ML-DFT-r2SCAN gives amorphous Sb38In8Te54 (remark: a learned potential made the glass) a static relative permittivity ε_r of 40.6.
ML-DFT-r2SCAN gives glassy Si27.08B6.94Ca0.69O65.28 (remark: a learned potential made the glass) a static relative permittivity ε_r of 3.86.